At the ML-r2SCAN+rVV10 with HSE06 band edges level, CuPd(110) on Ta3N5(110) (pseudobrookite structure) shows an electron barrier of 0.62 eV.

At the ML-r2SCAN+rVV10 with HSE06 band edges level, a film of tetragonal BaCu<sub>2</sub>O<sub>2</sub> (001) on columbite MgNb<sub>2</sub>O<sub>6</sub> (010) shows a valence offset (film less substrate) of 2.46 eV.

According to ML-r2SCAN+rVV10, a film of Al<sub>3</sub>Sc (111) on rutile-type MgF<sub>2</sub> (110) (remark: this method failed a lab check) has a work of separation of 0.58 J/m².

At the ML-DFT (r2SCAN) level, Rb<sub>6</sub>Ac<sub>2</sub>Np<sub>2</sub>TeO<sub>16</sub> (space group R-3, rhombohedral) shows a mean electron mass of 26.5 electron masses.

At the ML-r2SCAN+rVV10 level, the V<sub>Se</sub><sup>0</sup> defect in TiSSe (space group P2<sub>1</sub>/m, monoclinic) (Se-rich conditions) shows a defect formation energy of 1.99 eV.

At the ML-r2SCAN+rVV10 level, melt-quenched amorphous TiYO<sub>x</sub> (Ti:Y = 81:19) (remark: a learned potential made the glass) shows a density of 4.23 g/cm³.

According to ML-r2SCAN+rVV10, melt-quenched amorphous In<sub>0.53</sub>Ga<sub>0.17</sub>Sn<sub>0.16</sub>Zn<sub>0.14</sub>O<sub>x</sub> (remark: a learned potential made the glass) has a formation energy of -1.79 eV/atom.

According to ML-r2SCAN+rVV10, Tl2Hg2ZnS4 (space group C2/c) has a hole mass of 0.97 m_e.

At the ML-DFT (r2SCAN) level, melt-quenched amorphous HfWO<sub>x</sub> (Hf:W = 88:12) (remark: a learned potential made the glass) shows a static dielectric constant of 17.7.

According to ML-r2SCAN+rVV10 with HSE06 band edges, a film of Mo (110) on scheelite-type LiYF<sub>4</sub> (101) has an electron barrier of 3.72 eV.

According to ML-DFT (r2SCAN), Rb3CeSb2Te6 (space group C2/m) has an electronic permittivity by r2SCAN of 8.2.

At the ML-DFT (r2SCAN) level, SrCa2GeWO8 (space group P-1) shows an electronic permittivity of 3.68.

At the ML model of a dielectric-dependent hybrid + SOC level, KTa0.25Sb0.75O3/KSbO3 on NaTa0.25Nb0.75O3(001) (remark: this method failed a lab check) shows an electron barrier from the first layer into the second of -2.03 eV.

According to ML-RPBE, a (111) slab of L12 VIr<sub>3</sub> has an adsorption energy of H by RPBE of -0.51 eV.

According to ML-r2SCAN with HSE06 band edges, the Ba<sub>i</sub> defect in Ba<sub>2</sub>AlSbTe<sub>5</sub> (space group Pnma, orthorhombic) (growth conditions most conducive to defect formation) (remark: further charges may be stable) has a formation energy with Fermi level in mid gap of 3.17 eV.

According to ML-DFT (r2SCAN), Ir in dilute solid solution in alpha-W has a heat of solution from its element of 0.73 eV.

According to ML-r2SCAN+rVV10, LiAgSbPS<sub>6</sub> (space group P-4, tetragonal) has a shear modulus of 11.0 GPa.

According to ML-DFT (r2SCAN), Co<sub>2</sub>P/CdZnTe<sub>2</sub> (001) has an interface energy of 1.27 J/m².

At the ML-DFT (r2SCAN) level, HfNi<sub>2</sub>Ga/InAs (100) shows an interface energy of 0.48 J/m².

According to ML-DFT (r2SCAN), CuGa(SO<sub>4</sub>)<sub>2</sub> (space group C2/m, monoclinic) has a hole mass of 16.1 m_e.

At the ML-r2SCAN+rVV10 level, melt-quenched amorphous aluminum hafnium sodium oxynitride (Al<sub>0.7</sub>Hf<sub>0.21</sub>Na<sub>0.09</sub>O<sub>1.404</sub>N<sub>0.074</sub>) (remark: a learned potential made the glass) shows a formation energy of -3.18 eV/atom.

At the ML-r2SCAN with HSE06 band edges level, the In<sub>Al</sub> defect in ZnAlON (space group Pmc2<sub>1</sub>, orthorhombic) (remark: further charges may be stable) shows a transition level above valence band (0/-1) of 3.94 eV.

At the ML-DD-RSH-CAM level, Zr on Y's site in Y2MgSe4 (space group Fd-3m) (remark: further charges may be stable) shows a transition level above valence band (+1/0) of 2.18 eV.

At the ML-r2SCAN+rVV10 level, the (103) surface of Sc3Te2Se (space group I4/mmm) shows a work function of 3.28 eV.